Estimates, from a fitted model

Columns: ML-estimated Poisson's ratio; ML-estimated point of fusion [K]; ML-estimated heat conductivity [W/mK]; ML-estimated enthalpy of formation [eV per atom]
Cu₀.₁Au₀.₉ intermetallic: 0.41 1264 200 0.00
TeO: 0.24 919 4.3 -0.81
AsHoS₄ (I4₁/amd, No. 141): 0.30 1230 2.7 -1.01
ZnMnNi2Sb2: 0.31 1165 21 -0.29
C₃N₂O₃Zr₂: 0.32 1434 7.0 -1.63
Hf0.9W0.1C0.967: 0.18 3805 23 -1.01
CrTlFe₂ intermetallic: 0.31 1323 7.9 0.19
Ag₂Ho₂S₆Si: 0.31 1407 0.73 -1.35
Cl₅K₂P: 0.27 612 0.78 -1.47
HfC₀.₉₅₇₃Ru₀.₀₀₉₇: 0.17 4120 36 -1.09
AsCGaTi₃: 0.23 2066 17 -0.92
PrB₅.₆₃₅₂P₀.₂₃₄₈: 0.22 2888 54 -0.52
VI5: 0.27 494 0.68 -0.35
TiMg₂ intermetallic: 0.25 1170 24 -0.01
HfZr4S4N (Fm-3m): 0.27 2280 15 -1.79
AsLa₂NdO₇: 0.30 1990 1.7 -3.24